# Neural-network predictions for real and hypothetical materials (not calculations)

compound  space group  case  theory  remark  result
NaZn5Co8Al10  C2/m  -  ML-DFT (r2SCAN)  -  predicted band gap 0.00 eV
rhombohedral Sr₅Sb₅S₆I₅O₄  R3c, no. 161  300 K  ML-r2SCAN+rVV10  -  isotope-pure lattice thermal conductivity (LTC) 0.60 W/m-K
hexagonal Be₂Si₃SbAs₄  P6̄2c, no. 190  carriers: electrons  ML-HSE06 with spin-orbit coupling where it matters, over all directions  -  electron band mass 0.36 m_e
orthorhombic barium orthotitanate  Imma, no. 74  -  ML-hybrid DFT (HSE06)  -  ε∞ 4.07
interface between crystalline CrMo and a-Al₂O₃  -  -  ML-DFT (r2SCAN)  a learned potential made the glass  unrelaxed W_sep 2.53 J/m2
triclinic Rb₁₀B₆Se₇S₇  P1, no. 1  300 K  ML-r2SCAN+rVV10  -  isotope-pure lattice thermal conductivity (LTC) 0.300 W/m-K
tetragonal Sc₅Cu₄Au intermetallic  P4/mmm, no. 123  -  ML-PBEsol + spin-orbit coupling  -  intrinsic resistivity at 300 K 22.8 uOhm cm
cubic Nb₃Sb₂Te₅  I4̄3m, no. 217  Sb vacancy  ML-r2SCAN with HSE06 band edges  further charges may be stable  E(+1/0) - E_VBM 0.52 eV
cubic Mg₈Se₇S (110)  F4̄3m, no. 216  -  ML-DFT (r2SCAN)  -  ionisation energy 6.45 eV
ML phosphorene in contact with Ti₂CCl₂  -  -  ML-r2SCAN+rVV10  -  unrelaxed work of adhesion 0.26 J/m2
monoclinic Ba₂Ca₆Mg intermetallic  C2/m, no. 12  -  ML-DFT (r2SCAN)  -  unscreened plasma frequency 2.04 eV
ML WSSe (S side down) in contact with IrO₂ (110)  -  -  ML-r2SCAN+rVV10  -  unrelaxed work of adhesion 0.54 J/m2
BaSn2RhH8  P4/m  -  ML-DFT (r2SCAN)  -  B0 36.5 GPa
tetragonal silver copper aluminum oxide (AgCuAl₂O₄)  I4̄, no. 82  -  ML-r2SCAN+rVV10  -  shear modulus 34.7 GPa
tetragonal manganese cobalt nickel nitride (MnCo₂NiN)  P4/mmm, no. 123  -  ML-DFT (r2SCAN)  -  predicted band gap 0.00 eV
ZrTaAl2  Fm-3m  (211) surface  ML-DFT (r2SCAN)  -  specific surface energy 1.66 J/m2
orthorhombic yttrium lead silicide (Y₂PbSi₂)  Cmmm, no. 65  -  ML-r2SCAN+rVV10  -  shear modulus 43.3 GPa
amorphous H79Sr14Na7 oxide  -  -  ML-r2SCAN+rVV10  a learned potential made the glass  modulus of elasticity 48.6 GPa
monoclinic CsNa(NH₂)₂  Pm, no. 6  -  ML-r2SCAN+rVV10  -  ΔEf -0.44 eV/atom
melt-quenched amorphous Ta₂O₅–Y₂O₃ (51 mol% Ta₂O₅, 49 mol% Y₂O₃)  -  -  ML-r2SCAN+rVV10  a learned potential made the glass  formation energy E_f -3.46 eV/atom
Fm-3m Al(111) on F-43m GaAs(110)  -  -  ML-r2SCAN+rVV10  this method failed a lab check  work of separation 0.92 J/m2
hexagonal KCaP₃O₉  P6̄c2, no. 188  O vacancy, at the defect's most favorable μ limit  ML-r2SCAN with HSE06 band edges  further charges may be stable  formation energy for EF in the middle of the band gap 1.08 eV
melt-quenched amorphous SiO₂-ZrO₂ (molar ratio 73:27)  -  -  ML-r2SCAN+rVV10  a learned potential made the glass  density 2.95 g/cc
monoclinic Ge₄H₁₂N₂O₁₃Si₆  C2/c, no. 15  -  ML-r2SCAN+rVV10  -  electron band mass 1.95 m_e